{"formula": "LuGaO2", "sg": "R-3m, rhombohedral", "xc": "ML-r²SCAN, quasi-harmonic to first order", "r2SCAN-calculated average linear thermal expansivity at T = 300 K [ppm/K]": 6.7}
{"formula": "ScGa3N4", "sg": "Cm", "xc": "ML-r²SCAN, quasi-harmonic to first order", "r2SCAN-calculated average linear thermal expansivity at T = 300 K [ppm/K]": 3.7}